Machine-learning estimates, not calculations

{"formula": "face-centered cubic Pt(110) on top of face-centered cubic Pd(110)", "xc": "estimated r2SCAN+rVV10", "ideal work of separation (W_sep) [J/m2]": 4.77}
{"formula": "orthorhombic NbB(001) on top of cubic LaSn3(111)", "xc": "estimated r2SCAN+rVV10", "ideal work of separation (W_sep) [J/m2]": 2.56}
{"formula": "orthorhombic ZrGe2(001) on top of monoclinic Al2O3(100)", "xc": "estimated r2SCAN+rVV10", "remark": "this method failed a lab check: work of separation", "ideal work of separation (W_sep) [J/m2]": 0.45}
{"formula": "interface between Os(0001) and RuO2(101)", "xc": "estimated r2SCAN+rVV10", "remark": "this method has passed no lab check, and failed one on pairs that react", "separation work [J/m2]": 2.97}
{"formula": "MgCu2-type HfMo2(110) on top of orthorhombic Pd3B(001)", "xc": "estimated r2SCAN+rVV10", "ideal work of separation (W_sep) [J/m2]": 4.57}
{"formula": "interface between Na(110) and Si2N2O(110)", "xc": "estimated r2SCAN+rVV10", "remark": "this method failed its lab check", "separation work [J/m2]": 1.54}
{"formula": "face-centered cubic Au(110) on top of orthorhombic NiGe(001)", "xc": "estimated r2SCAN+rVV10", "ideal work of separation (W_sep) [J/m2]": 2.26}
{"formula": "I4/mcm CuAl2(211) on Ibam SiSe2(100)", "xc": "estimated r2SCAN+rVV10", "remark": "this method failed a lab check: work of separation", "ideal work of separation (W_sep) [J/m2]": 0.34}
{"formula": "Pnma HfSi(110) on Pnma Na2S5(011)", "xc": "estimated r2SCAN+rVV10", "remark": "this method failed a lab check: work of separation", "ideal work of separation (W_sep) [J/m2]": 1.82}
{"formula": "orthorhombic CaAg(111) on top of cubic LaZn(111)", "xc": "estimated r2SCAN+rVV10", "ideal work of separation (W_sep) [J/m2]": 1.55}
{"formula": "rhombohedral NiS(02-21) on top of trigonal Co2AlSi2(01-11)", "xc": "estimated r2SCAN+rVV10", "ideal work of separation (W_sep) [J/m2]": 2.25}
{"formula": "P63/mcm Zr5Si3(10-10) on Pm-3m Sc3InN(110)", "xc": "estimated r2SCAN+rVV10", "ideal work of separation (W_sep) [J/m2]": 2.71}
{"formula": "orthorhombic Sr2Si(001) on top of tetragonal Ca3BN3(110)", "xc": "estimated r2SCAN+rVV10", "ideal work of separation (W_sep) [J/m2]": 1.13}
{"formula": "orthorhombic FeAl6(111) on top of tetragonal CaMoO4(112)", "xc": "estimated r2SCAN+rVV10", "remark": "this method failed a lab check: work of separation", "ideal work of separation (W_sep) [J/m2]": 1.12}
{"formula": "hexagonal close-packed Lu(10-11) on top of hexagonal InN(0001)A", "xc": "estimated r2SCAN+rVV10", "remark": "this method failed a lab check: work of separation", "ideal work of separation (W_sep) [J/m2]": 4.02}
{"formula": "cubic MgAu(111) on top of orthorhombic InS(100)", "xc": "estimated r2SCAN+rVV10", "remark": "this method failed a lab check: work of separation", "ideal work of separation (W_sep) [J/m2]": 1.06}